# Learned estimates of DFT results for possibly hypothetical materials (not calculations)

Crystal	Space group	Method	Hole effective mass mh* [m0]
CsKZnI4	P21/m	ML-r2SCAN+rVV10	1.01
ScTaO4	P-421m	ML-r²SCAN	2.49
orthorhombic K2Cd2S3O12	-	ML-r²SCAN	14.0
V6CaO12	C2/m, monoclinic	ML-r2SCAN+U	3.7